monoclinic Ag$_{3}$Au$_{2}$La$_{2}$ in C2/m, No. 12 by ML-r2SCAN -> Drude plasma energy ħΩ_p 3.6 eV
amorphous 35.9In$_{2}$O$_{3}$–20.3Ga$_{2}$O$_{3}$–29.7SnO$_{2}$–14.1ZnO (mol%) by ML-r²SCAN+rVV10 (remark: a learned potential made the glass) -> mass per unit volume 6.4 g/cm3
(110)-oriented orthorhombic AuGa surface in Pnma, No. 62 by ML-LDA -> surface formation energy 1.0 J/m²
P63/mmc Zr2N2S(0001) on P63mc AlN(0001)A by ML-r²SCAN+rVV10 with HSE06 band edges -> valence-band offset (Zr$_{2}$N$_{2}$S minus AlN) 2.0 eV
orthorhombic LiMgO$_{4}$Rh in Imma, No. 74 by ML-r2SCAN -> electron effective mass 5 mₑ
In$_{0.25}$Ga$_{0.75}$As$_{0.625}$Sb$_{0.375}$/In$_{0.125}$Ga$_{0.875}$As$_{0.3125}$Sb$_{0.6875}$ heterojunction, coherently strained to (001)-oriented InP by ML-HSE06 with spin–orbit coupling (remark: this method failed a lab check) -> conduction-band offset (In$_{0.125}$Ga$_{0.875}$As$_{0.3125}$Sb$_{0.6875}$ minus In$_{0.25}$Ga$_{0.75}$As$_{0.625}$Sb$_{0.375}$) 0.3 eV
tetragonal BeCaF$_{4}$ in I4$_{1}$/a, No. 88 by ML-r2SCAN -> effective mass of holes 12 mₑ
InAs0.5625P0.4375/Al0.9375Ga0.0625P0.25Sb0.75 on InAs(001) by ML-HSE06 with spin–orbit coupling (remark: this method failed a lab check) -> conduction-band offset (Al$_{0.9375}$Ga$_{0.0625}$P$_{0.25}$Sb$_{0.75}$ minus InAs$_{0.5625}$P$_{0.4375}$) 0.9 eV
(102)-oriented orthorhombic IrP surface in Pnma, No. 62 by ML-r²SCAN+rVV10 -> surface formation energy 1.3 J/m²
amorphous Te85Y15 oxynitride with 14% N by ML-r2SCAN (remark: a learned potential made the glass) -> predicted bandgap energy with band tails included 2.2 eV
NaSbO3/NaTaO3 on LaScO3(001) by an ML model of a dielectric-dependent hybrid with spin–orbit coupling (remark: this method failed a lab check) -> conduction-band offset (NaTaO$_{3}$ minus NaSbO$_{3}$) 1.6 eV
Bi4GeO8 in Pnma by ML-r2SCAN -> predicted bandgap 2.8 eV
Na(110) in contact with SnO$_{2}$(100) by ML-r²SCAN+rVV10 (remark: this method failed a lab check) -> reversible work per unit area to separate the interface into two free surfaces 1.7 J/m²
monoclinic AlGaSe$_{3}$ in Cm, No. 8 by ML-HSE06 -> predicted bandgap 2.0 eV
amorphous W52Zr25In19Mg4 oxide by ML-r2SCAN (remark: a learned potential made the glass) -> total dielectric constant (electronic + ionic) 13
amorphous Hf50Zr27Y23 oxide by ML-r²SCAN with HSE06's shift (remark: a learned potential made the glass; this method failed a lab check) -> predicted E$_{g}$ (Tauc) 5.3 eV
Mg2SiSb2Te in I-4m2 by ML-r2SCAN -> electron effective mass 0.22 mₑ
tetragonal AlCoGa$_{2}$Ni$_{3}$Sc in I4/mmm, No. 139 by ML-r2SCAN -> compression modulus 149 GPa
orthorhombic Ce$_{2}$Se$_{5}$Zr in Pnma, No. 62 by ML-r2SCAN (remark: without LO-TO splitting) -> highest phonon wavenumber at q = 0 (without LO–TO splitting) 231 1/cm
Zn0.1875Mg0.8125S/In0.1875Al0.8125P on In0.375Al0.625As(001) by ML-HSE06 with spin–orbit coupling (remark: this method failed a lab check) -> valence-band offset (Zn$_{0.1875}$Mg$_{0.8125}$S minus In$_{0.1875}$Al$_{0.8125}$P) -1.5 eV
orthorhombic Al$_{4}$CsS$_{8}$Sc in Fddd, No. 70, Ba on the Cs site by ML-r²SCAN with HSE06 band edges (remark: further charges may be stable) -> charge-state transition level (+1/0) referenced to the VBM 3.2 eV
BaO(100) [Fm-3m] deposited on Mg(10-10) [P6$_{3}$/mmc] by ML-r²SCAN+rVV10 (remark: this method failed a lab check) -> work per unit area to separate the interface into two free surfaces 0.9 J/m²
amorphous 72.4HfO$_{2}$–9.2P$_{2}$O$_{5}$–12.6CaO–5.7B$_{2}$O$_{3}$ (mol%) by ML-r²SCAN+rVV10 (remark: a learned potential made the glass) -> mass per unit volume 6.9 g/cm3
hexagonal BaCu$_{2}$Ir$_{9}$Ni$_{6}$Si$_{6}$ in P-6m2, No. 187 by ML-r2SCAN -> predicted bandgap 0.0 eV
cubic N$_{4}$Y$_{3}$Zr in Pm-3m, No. 221 by ML-r2SCAN -> modulus of rigidity (G) 145 GPa
Ni(111) in contact with Ru-terminated RuSi(111) by ML-r²SCAN+rVV10 (remark: this method failed a lab check) -> reversible work per unit area to separate the interface into two free surfaces 3.8 J/m²
(021)-oriented monoclinic CdF$_{6}$SnZn surface in C2, No. 5, from the bulk band edges by ML-HSE06 -> IP 7.3 eV
Mg5Co6O14 in Cmc21 by ML-r²SCAN, quasi-harmonic to first order -> average linear CTE at 300 K (r2SCAN) 7 ppm/°C
cubic Ba$_{2}$HfS$_{6}$Zr in Fm-3m, No. 225 by ML-r²SCAN+rVV10 -> electron effective mass 0.27 mₑ
U6VSbO20 in P212121, (100) surface by ML-r2SCAN -> O adsorption energy (r2SCAN) 1.2 eV
cubic AsMgNa in F-43m, No. 216 by ML-r2SCAN -> electron effective mass 0.16 mₑ
ScTeSe in Cmcm by ML-r²SCAN+rVV10 -> compression modulus 46 GPa